Estimates, from a fitted model

For each compound: ML-estimated highest phonon frequency [cm⁻¹]; ML-estimated point of fusion [kelvins]; ML-estimated thermal conductivity [W/(cm K)]
La2MnI6Cl2: 210 858 0.0058
Sr2Fe0.34Cu0.66TeO6: 750 1651 0.027
InP0.8Sb0.2: 320 1122 0.09
NbGeSb: 270 1758 0.09
PdAl2: 300 1518 1.0
Ni0.8Zn0.2O: 510 1998 0.11
Cs2LiTlI6: 190 653 0.0025
La0.73Y0.27H3: 1600 1304 0.034
CuBi2Te3O10: 770 1086 0.013
BH2Br2N: 2800 427 0.015
Na2Zn3Te4O12: 760 993 0.012
P2Au: 490 1115 0.027
CrIO: 590 1373 0.058
Sr2ZnP2: 290 1559 0.021
PdRuO4: 700 1320 0.11
YbGeTe4Ir: 220 1177 0.009
CsMnPAu6O13: 910 1064 0.025
DyAg3Cl6 (P21/c): 270 728 0.0031
CsCoP2O7: 1200 1206 0.022
Rb2PdSi2: 660 1016 0.015
Ga2Mn2Se5: 300 1284 0.029
Sr2Fe0.47Ni0.4Zn0.1Te0.94O6: 760 1720 0.026
Sr2CaBiO6: 650 2093 0.024
KAgB2: 1400 1105 0.11